ML estimates for real and hypothetical materials (not simulated directly)

| Compound | Space group | Functional | ε2 at 633 nm |
|---|---|---|---|
| MgLa2Pd3 | P4/mmm | ML-r2SCAN | 15 |